Estimated by a model fitted to DFT

{"formula": "ScPd₃(111) (Pm-3m) on a Fe₃Al₂Si₄(010) (Cmcm) substrate", "xc": "ML-estimated r2SCAN+rVV10", "interfacial work of separation [J/m^2]": 3.38}